Estimates, from a fitted model

Columns: ML-estimated bandgap [eV]; ML-estimated Young's modulus [gigapascals]; ML-estimated Debye temperature [K]
Cu4ZnCdSn1.94Si0.06S8 is 1.46, 72, 287
Rb2SeBr6 is 2.05, 20, 138
Fe2Ga9Nd3S20 is 1.88, 67, 287
Tb8K2Se13 is 1.74, 62, 211
Ge0.13TePb0.87 is 0.30, 59, 171
Mn0.5Fe0.5CO3 is 3.58, 110, 499
Hg0.97Cd0.03S is 1.49, 37, 146
KCsSiF6 is 9.64, 21, 205
B1.5Er0.5O3 is 7.06, 200, 624
Fe6IrO12 is 1.34, 200, 515
RbTb0.99Gd0.01S2 is 3.73, 69, 267
GaSnAsSe is 0.74, 56, 219
Ga1.67Sb0.33Se0.3 is 0.74, 70, 242
Cs2Si3B6P2O21 is 7.78, 120, 549
Tl0.1Mn4B5.9O13 is 4.90, 200, 694
InLa2LiS5 is 2.55, 75, 282
Ba0.9Pb0.1I2 is 3.97, 24, 128
Fe2RbSb2 is 0.34, 46, 196
BaTi0.55Mn0.45O3 is 2.30, 200, 459
Na2HgSb4Se8 is 1.34, 30, 161
Nb6Ba5O20 is 3.67, 150, 388
cubic Mn0.9Zn0.1Se (Fm-3m) is 2.50, 62, 251
AlAgGe3Se8 is 2.16, 42, 198
monoclinic AgAl3K2Se6 (C2/c) is 2.69, 31, 194
ZnCaSrSb2 is 0.62, 58, 235
AlCoFe3Se7 is 0.41, 79, 271
HgMgCaN2 is 1.71, 130, 345
CuFe0.96Mn0.04O2 is 1.29, 130, 422
AgH3C2S3 is 3.20, 17, 197
Tm0.9Lu0.1OBr is 5.47, 68, 230
Na1.5K0.5ZrTeO6 is 3.71, 190, 552
Pb0.95Na0.05Se is 0.32, 65, 167